Machine-learning estimates, not calculations

Formula & Symmetry & Case & Method & Result \\
\hline
m-HfO2 & - & H_i interstitial next to a manganese interstitial & estimated HSE06 & neutral binding energy 2.13 eV \\
HfZrO4 & Pc & N_O substitutional defect adjacent to the Cu_i defect, an ordered alloy & ML-estimated HSE06 & fixed-charge binding energy for N_O(-1) + Cu_i(-1) → N_O–Cu_i(-2) 0.27 eV \\
α-quartz SiO2 & P3221 & phosphorus on the silicon site next to interstitial copper & ML-estimated HSE06 & binding energy associated with P_Si(+1) + Cu_i(-1) → P_Si–Cu_i(0) 2.72 eV \\
silicon & - & complex of the Ag-on-Si substitution and an empty Si lattice site at nearest-neighbour separation & surrogate HSE06 & binding energy (Fermi level at mid-gap) 3.18 eV \\